Estimated by a model fitted to DFT

Compound & Theory & Remark & Work of separation [J/m²] \\
\hline
Os(0001) on TeO2(101) (paratellurite structure) & ML-predicted r2SCAN+rVV10 & this method failed a lab check: a work of adhesion's change between two substrates & 1.13 \\
TmOI(001) on Ba$_2$CaWO$_6$(001) & ML-predicted r2SCAN+rVV10 & - & 0.36 \\
CuSe$_2$(101) on NdOBr(001) & ML-predicted r2SCAN+rVV10 & this method failed a lab check: work of separation & 0.23 \\
Al(111) on a N-terminated antiperovskite-type Ti$_3$AlN(111) substrate & ML-predicted r2SCAN+rVV10 & this method has passed no lab check, and failed one on pairs that react & 2.26 \\
AgGaTe$_2$(110) on As$_2$Te$_3$(201) & ML-predicted r2SCAN+rVV10 & - & 0.23 \\
P6/mmm BaAg5(11-21) on R-3c Ga2O3(01-12) & ML-predicted r2SCAN+rVV10 & this method failed a lab check: work of separation & 1.24 \\
TaNi$_2$(001) on InSb(100) & ML-predicted r2SCAN+rVV10 & this method failed a lab check: work of separation & 2.48 \\
ScB$_2$(10$\bar{1}$1) on NiBr$_2$(0001) & ML-predicted r2SCAN+rVV10 & this method failed a lab check: work of separation & 0.54 \\
IrSi(101) on Bi$_4$Se$_3$(0001) & ML-predicted r2SCAN+rVV10 & - & 0.97 \\
NbAu$_2$(10$\bar{1}$0) on PdSb$_2$(110) & ML-predicted r2SCAN+rVV10 & - & 3.16 \\
Bi(0001) on ZrMo$_2$(111) & ML-predicted r2SCAN+rVV10 & - & 2.35 \\
NiSi(011) on cubic C(100) & ML-predicted r2SCAN+rVV10 & this method failed a lab check: work of separation & 3.29 \\
TiS$_2$(0001) on MgF$_2$(100) & ML-predicted r2SCAN+rVV10 & - & 0.23 \\
P4/mmm FePd(101) on R-3c Al2O3(0001) & ML-predicted r2SCAN+rVV10 & this method failed a lab check: work of separation & 1.52 \\
Fe$_2$B(101) on hexagonal Co(0001) & ML-predicted r2SCAN+rVV10 & - & 4.35 \\
P3121 IrGe4(0001) on P63/mmc Pt2B(0001) & ML-predicted r2SCAN+rVV10 & - & 2.98 \\